Values estimated by a neural network for known or invented materials

formula	space group	method	R(450 nm) [%]
Ba$_{2}$Li$_{3}$Ag$_{16}$Pd$_{10}$	R3m	ML-r2SCAN	49
Sr$_{2}$CuNiZn	Imm2	ML-r2SCAN	54
TiPd$_{2}$Ag	P4/mmm	ML-r2SCAN	54
MgSc5Au6	Cmmm	ML-r2SCAN	33
MgIn4Ge	C2/m	ML-r2SCAN	85
La$_{2}$NbIr$_{4}$Si$_{3}$	P$\bar{4}$m2	ML-r2SCAN	46
Al$_{6}$Zn$_{15}$Si$_{5}$Ni$_{4}$Pt$_{18}$	P1	ML-r2SCAN	50
TiTaPd$_{4}$	P4/mmm	ML-r2SCAN	54
Hf$_{3}$Tc$_{2}$Pd	P4/mmm	ML-r2SCAN	46
Pd$_{4}$Ge	Fdd2	ML-r2SCAN	52
Mg$_{6}$Rh$_{5}$Au	Cmmm	ML-r2SCAN	54
Y$_{4}$PtGa$_{12}$	Im$\bar{3}$m	ML-r2SCAN	62
InCo2Dy	Pmma, No. 51	ML-r2SCAN	52
Hf$_{2}$NbZnGa	Imm2	ML-r2SCAN	47
Nb$_{4}$Rh$_{5}$Ge	P6$_{3}$cm	ML-r2SCAN	58
CaRuAl$_{4}$Si$_{2}$	P4/mmm	ML-r2SCAN	49
Zr$_{6}$CoSi$_{2}$	P$\bar{6}$2m	ML-r2SCAN	50
NbWCo$_{2}$	Cmmm	ML-r2SCAN	57
HfTaCAs	P$\bar{6}$m2	ML-r2SCAN	43
YMg$_{3}$Zr$_{4}$CuTe$_{2}$	P1	ML-r2SCAN	48
BaTi$_{4}$V	P4$_{2}$/mnm	ML-r2SCAN	54
Ti$_{2}$RhAu$_{6}$	C2/m	ML-r2SCAN	55
MnBe$_{2}$	P6$_{3}$/mmc	ML-r2SCAN	51
VNi$_{6}$Cu$_{2}$	P$\bar{6}$2m	ML-r2SCAN	64